Machine-learning estimates (not simulated directly):

With ML-HSE06 + SOC, we obtain for the interface of Al₀.₇₅Ga₀.₂₅As with In₀.₀₆₂₅Al₀.₃₁₂₅Ga₀.₆₂₅As, pseudomorphic on GaAs(001) (remark: this method failed a lab check) a valence band offset (Al₀.₇₅Ga₀.₂₅As relative to In₀.₀₆₂₅Al₀.₃₁₂₅Ga₀.₆₂₅As) of -0.3 eV. Calculations on CdSe/In0.375Al0.1875Ga0.4375As0.6875P0.3125 on AlAs0.5Sb0.5(001) with ML-HSE06 + SOC (remark: this method failed a lab check) yield a valence band offset (CdSe relative to In₀.₃₇₅Al₀.₁₈₇₅Ga₀.₄₃₇₅As₀.₆₈₇₅P₀.₃₁₂₅) of -0.6 eV.